Machine-learning estimates, not calculations

## InGaZnO4 (P2/m), Fe_i defect as a nearest neighbour of the Cd-on-In substitution, an ordered alloy
surrogate HSE06 results
energy released by the reaction Cd_In(-1) + Fe_i(+1) → Cd_In–Fe_i(0): 0.66 eV

## zinc-blende GaAs, vacancy left by a missing Ga atom with F at an interstitial site as its nearest neighbour
estimated HSE06 results
binding energy with the Fermi level at the valence band's top: 1.27 eV

## alpha-Al2O3, Y-on-Al substitution as a nearest neighbour of Be substituting for Al
ML-predicted HSE06 results
binding energy, neutral complex from neutral partners: 0.51 eV

## beta-Ga2O3 (C2/m), Ta_Ga substitutional defect immediately neighbouring an interstitial H atom
surrogate HSE06 results
neutral binding energy: 0.14 eV